Learned estimates of DFT results for real and hypothetical materials:

ML-r2SCAN with HSE06 band edges predicts that SiGe(001) covered by NbCr2 (remark: this method failed a lab check) has an electron Schottky barrier of 0.59 eV.
ML-r2SCAN with HSE06 band edges gives InP(001) covered by Ta2Co (remark: this method failed a lab check) an electron Schottky barrier of 0.41 eV.
ML-r2SCAN with HSE06 band edges predicts that GaN(000-1) covered by Ta5As4 (remark: this method failed a lab check) has an electron Schottky barrier of 0.89 eV.
ML-r2SCAN with HSE06 band edges gives SiGe(110) covered by ScNiSi (remark: this method failed a lab check) an electron Schottky barrier of 0.53 eV.
ML-r2SCAN with HSE06 band edges gives AlAs(001) covered by Be2Fe (remark: this method failed a lab check) an electron Schottky barrier of 0.82 eV.
ML-r2SCAN with HSE06 band edges predicts that Ge(111) covered by MgEr (remark: this method failed a lab check; 4f levels left out) has an electron Schottky barrier of 0.41 eV.
ML-r2SCAN with HSE06 band edges predicts that Ti3Pd5 on BeTe(001) (remark: this method failed a lab check) has an electron Schottky barrier of 1.86 eV.
ML-r2SCAN with HSE06 band edges predicts that RhBi on Si(001) (remark: this method failed a lab check) has an electron Schottky barrier of 0.61 eV.